Approximate values: calculated results with some random noise added.

Using approximate r²SCAN+rVV10 with HSE06 band edges, we find that the CBO (ZnSe relative to SiSe2) for the cubic ZnSe (110)/orthorhombic SiSe2 (010) interface is 0.35 eV.
The CBO (NaCl relative to NaTmS2) that approximate r²SCAN+rVV10 with HSE06 band edges assigns to the cubic NaCl (100)/rhombohedral NaTmS2 (10-14) interface (remark: 4f levels left out) is 1.21 eV.
The CBO (LuVO4 relative to PtO2) for the tetragonal LuVO4 (110)/orthorhombic PtO2 (110) interface, according to approximate r²SCAN+rVV10 with HSE06 band edges, is about 1.0 eV.
Going by approximate r²SCAN+rVV10 with HSE06 band edges, the CBO (OsAl2 relative to MgRh2O4) for the MoSi2-type OsAl2 (001)/cubic MgRh2O4 (100) interface should be -1.34 eV.
For reference, the approximate r²SCAN+rVV10 with HSE06 band edges CBO (Bi2O2S relative to Ba3Nb2O8) for the orthorhombic Bi2O2S (110)/rhombohedral Ba3Nb2O8 (01-12) interface is -2.70 eV.
